Compound & Method & Remark & Cation coordination number (mean) \\
\hline
amorphous In44Nb34Zn22 oxide & ML-r2SCAN+rVV10 & a learned potential made the glass & 5.4 \\
amorphous Ge84P16 oxynitride with 39% N & ML-r2SCAN+rVV10 & a learned potential made the glass & 4.2 \\
a-AlTaZrOx (Al:Ta:Zr = 61:22:17) & ML-r2SCAN+rVV10 & a learned potential made the glass & 5.2 \\
a-GeBNaSiOx (Ge:B:Na:Si = 34:28:20:18) & ML-r2SCAN+rVV10 & a learned potential made the glass & 4.1 \\
a-GaInSiOx (Ga:In:Si = 55:28:17) & ML-r2SCAN+rVV10 & a learned potential made the glass & 4.7 \\
a-AlZnCaOx (Al:Zn:Ca = 69:26:5) & ML-r2SCAN+rVV10 & a learned potential made the glass & 4.5 \\
amorphous Ga57Ta43 oxide & ML-r2SCAN+rVV10 & a learned potential made the glass & 5.0 \\
a-NbLaBiSiOx (Nb:La:Bi:Si = 67:17:9:7) & ML-r2SCAN+rVV10 & a learned potential made the glass & 5.8 \\
a-ZnInSiOx (Zn:In:Si = 47:27:26) & ML-r2SCAN+rVV10 & a learned potential made the glass & 4.5 \\
a-SiGeTiMgOx (Si:Ge:Ti:Mg = 42:29:20:9) & ML-r2SCAN+rVV10 & a learned potential made the glass & 4.2 \\
amorphous Hf62B38 oxynitride with 25% N & ML-r2SCAN+rVV10 & a learned potential made the glass & 5.1 \\
a-Sr-Ba-O-N (cation ratio Sr:Ba = 84:16, N/(N+O) = 0.15) & ML-r2SCAN+rVV10 & a learned potential made the glass & 5.1 \\
a-Zr-Y-O-N (cation ratio Zr:Y = 76:24, N/(N+O) = 0.48) & ML-r2SCAN+rVV10 & a learned potential made the glass & 5.8 \\
a-Zr-Si-O-N (cation ratio Zr:Si = 59:41, N/(N+O) = 0.16) & ML-r2SCAN+rVV10 & a learned potential made the glass & 5.3 \\
a-TaBiAlBaOx (Ta:Bi:Al:Ba = 66:15:14:5) & ML-r2SCAN+rVV10 & a learned potential made the glass & 5.7 \\
a-TiTaOx (Ti:Ta = 55:45) & ML-r2SCAN+rVV10 & a learned potential made the glass & 5.6 \\